# Approximate values from a learned model for real and hypothetical materials

Ba2MgAsP in Cmc2_1, No. 36 was studied in ML-r²SCAN+rVV10, where its κ_ph,min equals 0.488 W/(m·K).

Within ML-r²SCAN+rVV10, GaSiAsSe in P3m1, No. 156 is found to have an electron effective mass along c of 0.45 m0.

TeCl in P-3m1, No. 164 was studied in ML-r²SCAN+rVV10, where its Debye temp. equals 162 K.

Within ML-r2SCAN, RbGa8Co7Os7 in P4/mmm, No. 123 is found to have a R(633 nm) of 52.3 %.